Surrogate-model predictions

| compound | method | remark | work of separation per unit area [J m⁻²] |
|---|---|---|---|
| hexagonal TiSe (10-10) on top of orthorhombic NbB (010) | ML-predicted r2SCAN+rVV10 | - | 2.6 |
| AlB2-type YSi2 (10-11) on top of orthorhombic Bi2SiO5 (110) | ML-predicted r2SCAN+rVV10 | this method failed a lab check: work of separation | 1.29 |
| I-42d AgInSe2(110) on Cmcm TlI(010) | ML-predicted r2SCAN+rVV10 | - | 0.29 |
| bcc Na (110) on top of trigonal ZrTe2 (0001) | ML-predicted r2SCAN+rVV10 | - | 0.99 |